Learned estimates of DFT results for materials that may not exist (not calculations)

As1 S3 Sc1 Y2 (space group Cm, no. 8) by ML-r²SCAN+rVV10 => predicted gap slope with log volume 3.17 eV
As3 Ga2 K3 (space group P1̄, no. 2) by ML-r²SCAN+rVV10 => predicted gap slope with log volume -3.16 eV
As4 Ga1 Si1 Zn2 (space group I4̄, no. 82) by ML-r²SCAN => predicted gap slope with log volume -1.01 eV
Cu2 S2 Se1 Zr1 (space group C2/m, no. 12) by ML-r²SCAN+rVV10 => predicted gap slope with log volume 2.26 eV
Br15 Cs4 Pr1 Te2 (space group C2, no. 5) by ML-r²SCAN+rVV10 (remark: 4f levels left out) => predicted gap slope with log volume 1.79 eV
Mo4 O16 Sc5 (space group P1, no. 1) by ML-r²SCAN+U => predicted gap slope with log volume 1.47 eV
Ge1 In1 Mo1 O6 (space group P4₂nm, no. 102) by ML-r²SCAN+U => predicted gap slope with log volume -0.67 eV
Cs2 F3 Nb1 O4 S1 (space group P2₁/c, no. 14) by ML-r²SCAN+U => predicted gap slope with log volume 0.04 eV
Ba1 Ca1 O8 Y4 (space group Pmc2₁, no. 26) by ML-r²SCAN => predicted gap slope with log volume 0.23 eV
Co1 Cu1 F12 Ge2 Zn2 (space group Pmn2₁, no. 31) by ML-r²SCAN+U => predicted gap slope with log volume 0.15 eV
SrCaMnSe3 (space group Cmcm) by ML-r²SCAN+rVV10 => predicted gap slope with log volume 2.10 eV
ordered Sr₃Sb₁.₅As₀.₅ (space group P6̄, no. 174) by ML-r²SCAN+rVV10 => predicted gap slope with log volume 0.26 eV